compound, theory, remark, predicted Tauc band gap [eV]
"a-Si–Ca–Al–O (23.1 at.% Si, 6.6 at.% Ca, 7 at.% Al and 63.3 at.% O)", ML-r²SCAN with HSE06's shift, a learned potential made the glass; this method failed a lab check, 6.77